Source of all values: a machine-learned model estimating the named method's output, not calculations or measurements. Some random noise has been added.

For the relaxed work of separation (cost per unit area of detaching the film, with the impurity on the more favourable face) for Al(111) in contact with VB(101) across an interface containing fluorine at an areal density of 4.4 nm^-2 (remark: this method has passed no lab check, and failed one on pairs that react), the estimated r²SCAN+rVV10 value is about 2.77 J/m^2.
Using estimated r2SCAN meta-GGA, we find that the work of separation for B-terminated ScB2(11-21) coated with Sb(0001), with fluorine impurities at 7.6e14 cm⁻² at the boundary (remark: not checked against measurements) is 0.1 J/m^2.
The estimated HSE06 hybrid DFT number for the pairing energy for neutral defects (energy cost of separating the pair) of the silver-phosphorus pair (Ag_i–P_Ge) in tetragonal germanium dioxide is about 0.82 eV.
Going by estimated HSE06 hybrid DFT, the association energy for neutral pair from neutral constituents (energy cost of separating the pair) for substitutional Na complexed with the Zr interstitial in diamond cubic Si (Fd$\bar{3}$m, No. 227) should be 3.08 eV.
For a system consisting of a layer of Au(111) on a substrate of SrO(001) with aluminum at a dose of 3.8e14 cm^-2 sandwiched between them (remark: this method failed a lab check: a work of adhesion's change between two substrates), the estimated r²SCAN+rVV10 interfacial work of separation is 1.6 J/m^2.
In estimated HSE06 hybrid DFT, the pair binding energy (> 0 is attractive) for neutral defects associated with the Cd–Hf complex (Cd_{N}–Hf_{Si}) in Si2N2O (Cmc2_1) is 1.2 eV.
Turning to interstitial platinum attached to a single CV defect in Si-I (remark: all defects neutral), the estimated HSE06 hybrid DFT stepwise interstitial binding energy amounts to 5.33 eV.
Note that the estimated r²SCAN+rVV10 relaxed work of adhesion for the RuAl(110)/MoB(112) stack with 3.9 carbon atoms per square nanometre between the layers (remark: this method has passed no lab check, and failed one on pairs that react) is about 4.2 J/m^2.
Using estimated HSE06 hybrid DFT, we find that the interstitial binding energy (relative to the existing neutral cluster and a distant neutral interstitial, positive if bound) for a vacant site bordered by three Mg in substitutional positions in Si-I after capturing the Ti_i defect is 1.9 eV.
The work of separation that estimated r²SCAN+rVV10 assigns to the Rh(001)/BaWO4(001) interface with manganese impurities at 6.3e14 cm⁻² (remark: this method failed a lab check: a work of adhesion's change between two substrates) is about 1.4 J/m^2.
The estimated HSE06 hybrid DFT data give the E_bind (neutral pair from neutral constituents, energy released on pairing) for the P-Se pair (P_Ge–Se_O) in α-quartz GeO2 (P3_121, no. 152) as -0.39 eV.
The value we adopt for the estimated r2SCAN meta-GGA impurity-modified work of separation of B-terminated NbB2(0001) coated with Cd(0001), with sulfur at a coverage of 1/4 ML at the boundary (remark: not checked against measurements) is about 0.6 J/m^2.
For the relaxed work of separation (impurity left on the energetically preferred surface) of baddeleyite-type HfO2(001) covered first with 1.1e15 atoms/cm² of fluorine and then with Ta(110) (remark: not checked against measurements), estimated r2SCAN meta-GGA yields about 1.0 J/m^2.
Within the estimated r2SCAN meta-GGA approximation, the segregation energy (best interface site versus semiconductor bulk, negative values favour pile-up) for interstitial manganese located at the Ge(111)/Pt3Si (cementite type) boundary (remark: an idealized interface) takes the value -2.9 eV.
Here the binding energy (positive if they attract) (between neutral defects) for the (Fe_i + Co_i) complex in 3C-SiC (F-43m) is given by estimated HSE06 hybrid DFT as 2.53 eV.
According to estimated HSE06 hybrid DFT, the stepwise interstitial binding energy for manganese at an interstitial site held at a dopant-vacancy complex of composition SV in diamond cubic Si (Fd-3m) (remark: all defects neutral) equals 3.0 eV.
